Estimates, from a fitted model

For each compound: ML-estimated volume per atom [Å³]; ML-estimated bulk modulus B [GPa]; ML-estimated polycrystalline shear modulus [GPa]; ML-estimated highest phonon frequency [cm⁻¹]
Se6H7BrNO4 (space group P-1), 15.4 17.6 8.2 2429
BaAs10O15 (space group Pbca, #61), 16.5 25.5 17.6 827
Nd6WO12, 14.9 140 62 742
Ba4Ga2FeSe6F4, 23 48.2 22.5 378
AgFe5InNa3S11, 22 37.0 15.3 392
Eu3DyAl6PS16, 22 47.2 23.8 555
K2CsCoF6, 17.1 37.0 15.6 531
Ba2La2Co2Ti2O11 (space group P4/mmm), 12.9 128 72 785
Cs2Ga2Bi2S3Br8, 33 15.1 8.5 341
BaLiIn3Si2O10, 12.8 111 53 1023
KBaAs, 36 26.0 12.7 152
Sm2H4WO8, 10.9 83 37.5 2432
KI0.9S0.1, 43 12.9 6.3 154
Ca2ScN3, 14.8 99 59 837
VRh0.7In0.3 (space group P4/mmm, #123), 14.6 187 72 281
Pb2H6C4O4Br, 12.5 24.5 12.1 3257